{"formula": "Au14HgSb", "sg": "Amm2, No. 38", "xc": "ML-r2SCAN meta-GGA", "resistivity × MFP, worst axis [×10⁻¹⁶ Ω m²]": 17}
{"formula": "ScAu2Ga", "sg": "P4/mmm", "xc": "ML-r2SCAN meta-GGA", "resistivity × MFP, worst axis [×10⁻¹⁶ Ω m²]": 12}
{"formula": "LaMg2Ni3", "sg": "P6/mmm, No. 191", "xc": "ML-r2SCAN meta-GGA", "resistivity × MFP, worst axis [×10⁻¹⁶ Ω m²]": 24}
{"formula": "La4SnZr", "sg": "Cmcm, No. 63", "xc": "ML-r2SCAN meta-GGA", "resistivity × MFP, worst axis [×10⁻¹⁶ Ω m²]": 32}
{"formula": "Ca2Ga5Ge4", "sg": "P-6m2, No. 187", "xc": "ML-r2SCAN meta-GGA", "resistivity × MFP, worst axis [×10⁻¹⁶ Ω m²]": 40}
{"formula": "Al3Au4Mg2Pd5Zn3", "sg": "Pmmm, No. 47", "xc": "ML-r2SCAN meta-GGA", "resistivity × MFP, worst axis [×10⁻¹⁶ Ω m²]": 15}
{"formula": "CrVW4", "sg": "P4/mmm, No. 123", "xc": "ML-r2SCAN meta-GGA", "resistivity × MFP, worst axis [×10⁻¹⁶ Ω m²]": 10}
{"formula": "Mg6PdPt5", "sg": "Cmmm", "xc": "ML-r2SCAN meta-GGA", "resistivity × MFP, worst axis [×10⁻¹⁶ Ω m²]": 17}